# Predictions of a model fitted to DFT for materials that may not exist (not first-principles results)

ML-r2SCAN with HSE06 band edges run on RhF3 in Pnma, Hf on F's site, in the growth that favours it most (remark: further charges may be stable) finished: formation energy with Fermi level in mid gap = 4.62 eV
ML-r2SCAN run on As2 Na4 Rb4 Te1 in Immm finished: hole mass = 1.95 m_e
ML-r2SCAN run on 4H-SiC (000-1)–TiCu2Al interface finished: interface energy = 1.91 J/m²
ML-r2SCAN+U run on Fe1 O3 Y1(110) in P4_2/mnm finished: ionization energy = 5.53 eV
ML-HSE06 + spin-orbit coupling run on In0.3125Al0.625Ga0.0625Sb/Al0.125Ga0.875Sb on Al0.0625Ga0.9375Sb(110) (remark: this method failed a lab check) finished: hole barrier from the first layer into the second = -0.07 eV
ML-r2SCAN+rVV10 run on glassy TiGaSnOx (Ti:Ga:Sn = 41:35:24) (remark: a learned potential made the glass) finished: density = 5.06 g/cm³
ML-HSE06 + spin-orbit coupling run on junction between GaAs1−xSbx (x = 0.875) and InxGa1−xAs (x = 0.5) grown on InP(001) (remark: this method failed a lab check) finished: electron barrier from the first layer into the second = -0.74 eV
ML-r2SCAN run on Cu7 Ge4 Mg4 Na1 Se16 in Pmn2_1 finished: electronic permittivity by r2SCAN = 8.2